Compound & Symmetry & Case & Method & Remark & Result \\
\hline
In$_{0.125}$Al$_{0.6875}$Ga$_{0.1875}$As–Ge heterointerface, coherently strained to (110)-oriented Si$_{0.03125}$Ge$_{0.96875}$ & - & - & ML-HSE06+SOC & this method failed a lab check & valence band offset E$_v$(In$_{0.125}$Al$_{0.6875}$Ga$_{0.1875}$As) − E$_v$(Ge) -0.95 eV \\
Na$_2$FrIrO$_4$ & P2/m & - & ML-r²SCAN & without LO-TO splitting & maximum zone-center phonon frequency (no LO-TO splitting) 669 cm-1 \\
melt-quenched amorphous Ta$_2$O$_5$-Ga$_2$O$_3$ (molar ratio 75:25) & - & - & ML-r²SCAN with HSE06's shift & a learned potential made the glass; this method failed a lab check & predicted optical gap E$_{opt}$ from Tauc extrapolation 4.77 eV \\
Ge(TeO$_3$)$_2$ & P2$_1$/c & osmium-for-tellurium substitution (OsTe) & ML-DD-RSH-CAM & further charges may be stable & trap level E$_t$ − E$_v$ (0/-1) 3.96 eV \\
Al$_6$SiC$_5$S$_3$ & I$\bar{4}$2d & chlorine at an interstitial site ($\mathrm{Cl_{i}}$) & an ML model of the study of a defect (r²SCAN, against HSE06's band edges) & further charges may be stable & defect formation enthalpy at mid-gap E$_F$ under the growth conditions most favourable to the defect 4.45 eV \\
Ra2BiBr7 & P21 & - & ML-HSE06 & - & predicted band-gap energy 3.87 eV \\
P-1 In4Sn3O12(001) on P63/mmc BN(0001) & - & - & ML-r²SCAN+rVV10 with HSE06 band edges & - & valence band offset E$_v$(In$_4$Sn$_3$O$_{12}$) − E$_v$(BN) -1.61 eV \\
PbCa6Pd7Cl42 & R-3 & - & ML-PBEsol & - & ΔH$_f$ -1.19 eV/atom \\